According to ML-r2SCAN, ZnNi5B (P4/mmm, #123) has a plasma energy of 4.2 eV.
According to ML-r2SCAN, SrMg$_{2}$Co (Pnma, orthorhombic) has a plasma energy of 2.2 eV.
According to ML-r2SCAN, Pt$_{3}$Mn$_{2}$Ag (P4/mmm, tetragonal) has a plasma energy of 4.5 eV.
According to ML-r2SCAN, Ce$_{2}$HgP$_{4}$ (P-4m2, tetragonal) has a plasma energy of 3.0 eV.
According to ML-r2SCAN, YDyIn$_{2}$ (P4/mmm, tetragonal) has a plasma energy of 4.0 eV.
According to ML-r2SCAN+U, Ca2NiRuO6 (C2/m) has a plasma energy of 1.3 eV.
At the ML-r2SCAN level, TiRhAuZn (P-31m, trigonal) shows a plasma energy of 3.5 eV.
At the ML-r2SCAN level, Sr$_{4}$MgZnTe$_{2}$ (P1, triclinic) shows a plasma energy of 1.4 eV.